Surrogate-model predictions

rhombohedral CaSnO$_{3}$(0001) on top of cubic CdTe(111)A by surrogate r2SCAN+rVV10 → separation work 0.67 J/m^2
monoclinic InNbO$_{4}$(110) on top of cubic TlCl(110) by surrogate r2SCAN+rVV10 → separation work 0.85 J/m^2
hexagonal Sc$_{5}$Si$_{3}$(0001) on top of hexagonal Ti(0001) by surrogate r2SCAN+rVV10 → separation work 3.68 J/m^2
P6/mmm AlB2(10-11) on Fm-3m Xe(110) by surrogate r2SCAN+rVV10 (remark: this method failed a lab check: work of separation) → separation work 0.16 J/m^2
tetragonal Zr$_{2}$Ni(101) on top of tetragonal HfSiO$_{4}$(110) by surrogate r2SCAN+rVV10 (remark: this method failed a lab check: work of separation) → separation work 1.56 J/m^2
orthorhombic ZnAs(010) on top of orthorhombic LaRhO$_{3}$(001) by surrogate r2SCAN+rVV10 → separation work 1.68 J/m^2
tetragonal NbP(101) on top of monoclinic NdPO$_{4}$(010) by surrogate r2SCAN+rVV10 (remark: this method failed a lab check: work of separation) → separation work 0.83 J/m^2
cubic Cu(100) on top of tetragonal PtS(112) by surrogate r2SCAN+rVV10 (remark: this method failed a lab check: work of separation) → separation work 2.36 J/m^2
Pm-3m TmTl(111) on I4/mmm ZrH2(101) by surrogate r2SCAN+rVV10 → separation work 1.8 J/m^2
I4/mmm MoSi2(001) on Pm-3m KMgF3(100) by surrogate r2SCAN+rVV10 (remark: this method failed a lab check: work of separation) → separation work 0.52 J/m^2
CuAl2-type Mo$_{2}$B(101)/Be(0001) interface by surrogate r2SCAN+rVV10 (remark: this method has passed no lab check, and failed one on pairs that react) → ideal work of separation (W$_{sep}$) 4.22 J/m^2
orthorhombic SrRuO$_{3}$(100) on top of cubic MgAl$_{2}$O$_{4}$(110) by surrogate r2SCAN+rVV10 (remark: this method failed a lab check: work of separation) → separation work 2.85 J/m^2
cubic LaB$_{6}$(111) on top of cubic BaMoO$_{3}$(111) by surrogate r2SCAN+rVV10 → separation work 3.22 J/m^2
cubic Cr$_{3}$Si(110) on top of orthorhombic GeS(100) by surrogate r2SCAN+rVV10 (remark: this method failed a lab check: work of separation) → separation work 3.44 J/m^2
rhombohedral Y$_{2}$C(0001) on top of hexagonal ZnO(0001)B by surrogate r2SCAN+rVV10 (remark: this method failed a lab check: work of separation) → separation work 3.43 J/m^2
P4mm BaTiO3(100) on Pm-3m TlCl(110) by surrogate r2SCAN+rVV10 → separation work 0.7 J/m^2
cubic Pd$_{3}$Sn(100) on top of cubic CdF$_{2}$(111) by surrogate r2SCAN+rVV10 (remark: this method failed a lab check: work of separation) → separation work 0.75 J/m^2
P4/nmm BaHCl(001) on I41/a SrAu2O4(112) by surrogate r2SCAN+rVV10 → separation work 0.62 J/m^2
cubic Nb$_{3}$Ge(100) on top of tetragonal TaAs(001) by surrogate r2SCAN+rVV10 → separation work 4.31 J/m^2
tetragonal WB(001) on top of trigonal Te(10$\bar{1}$0) by surrogate r2SCAN+rVV10 (remark: this method failed a lab check: work of separation) → separation work 1.5 J/m^2
hexagonal Hf$_{2}$S(0001) on top of cubic Cu$_{2}$O(110) by surrogate r2SCAN+rVV10 (remark: this method failed a lab check: work of separation) → separation work 3.93 J/m^2
Cu3Au(111) on NaTaO3(010) (orthorhombic perovskite structure) by surrogate r2SCAN+rVV10 (remark: this method failed a lab check: a work of adhesion's change between two substrates) → ideal work of separation (W$_{sep}$) 0.61 J/m^2
hexagonal Pm(0001) on top of hexagonal CaP(10$\bar{1}$0) by surrogate r2SCAN+rVV10 (remark: this method failed a lab check: work of separation) → separation work 1.83 J/m^2
tetragonal Sn(101) on top of cubic Ca(111) by surrogate r2SCAN+rVV10 → separation work 1.8 J/m^2